These calculated values have been blurred a little, so none is exact

polar orthorhombic HfO2, first-neighbour pair formed by Ta on the Hf sublattice and Si occupying one Hf site by approximate HSE06 (remark: some electrons of Si_Hf–Ta_Hf(-6) may be the host's own; Si_Hf–Ta_Hf(-6) may not be converged; some electrons of Si_Hf–Ta_Hf(-7) may be the host's own; Si_Hf–Ta_Hf(-7) may not be converged; the host may rearrange around Si_Hf–Ta_Hf(-6)) -> -6/-7 ionization level above the VBM 6.17 eV